# Properties predicted by machine learning for real and hypothetical materials (not first-principles results)

Within ML-r2SCAN, MgIrPtIn (F-43m) is found to have an interband ε2 (5 eV) of 6.74. Within ML-r2SCAN, orthorhombic Al2 Mg3 Sn1 (Cmmm) is found to have an interband ε2 (5 eV) of 1.88. Within ML-r2SCAN, orthorhombic Au4 Ga3 Pd2 Zn1 (Imm2) is found to have an interband ε2 (5 eV) of 5.81. monoclinic Al3 Ca2 Pt2 Rh1 (Cm) was studied in ML-r2SCAN, where its interband ε2 (5 eV) equals 4.95. Within ML-r2SCAN, tetragonal Co2 Ga4 Ir1 (I4/mmm) is found to have an interband ε2 (5 eV) of 10.2. hexagonal Co2 Fe4 Pd1 Zr1 (P6̄m2) was studied in ML-r2SCAN, where its interband ε2 (5 eV) equals 7.58. Ba8Ti4Mn2Pd2N3 (P3m1) was studied in ML-r2SCAN, where its interband ε2 (5 eV) equals 3.93. Within ML-r2SCAN, monoclinic Ag6 Zn1 Zr2 (C2/m) is found to have an interband ε2 (5 eV) of 7.95. cubic Ge1 Ni1 Ti1 Zn1 (F4̄3m) was studied in ML-r2SCAN, where its interband ε2 (5 eV) equals 11.3. orthorhombic Al1 Ni4 Pd2 Rh8 Se1 (Pmm2) was studied in ML-r2SCAN, where its interband ε2 (5 eV) equals 5.79. Within ML-r2SCAN, tetragonal Au1 Dy2 Ge2 P1 Zn2 (P4/mmm) is found to have an interband ε2 (5 eV) of 8.6. Within ML-r2SCAN, cubic Al6 Cu6 Hf1 (Pm3̄m) is found to have an interband ε2 (5 eV) of 8.10.